Estimates for ideal, clean interfaces

- P4/nmm ZrS(001) on a Pnma HfSi(001) substrate: ML-predicted r²SCAN+rVV10 W_sep 1.5 J/m^2